Output of a DFT surrogate:

Q: What does ML-r2SCAN meta-GGA give for As1 Ba5 Ge2 (I4/mcm, No. 140)?
A: The plasma frequency is 0.34 eV.